Estimates from a network trained on simulations for materials that may not exist (not calculations)

C in Mo at 650 K / ML-r2SCAN meta-GGA / free energy of grain boundary segregation -2.3 eV
Al2Si4Se11 [P-1], Se vacancy / ML-DD-RSH-CAM (remark: further charges may be stable) / (0/1-) level relative to the valence band maximum 2.8 eV
BeAlGeO4(OH) [P21/c] / ML-r2SCAN meta-GGA / total (electronic + ionic) dielectric constant 8
a-Fe17P16W67 / ML-r2SCAN meta-GGA (remark: a learned potential made the glass) / formation energy per atom (E_form) 0.2 eV atom⁻¹